Properties predicted by machine learning for real and hypothetical materials.

| compound | symmetry | functional | remark | result |
|---|---|---|---|---|
| C₁₂H₈Br₂N₄Ni | P2₁/c | ML-r2SCAN+rVV10 | - | elastic shear modulus 7.6 GPa |
| TaMnCl₃ bilayer | - | ML-r2SCAN+rVV10 | this method failed a lab check | energy per unit area required to separate the layers 0.231 J/m² |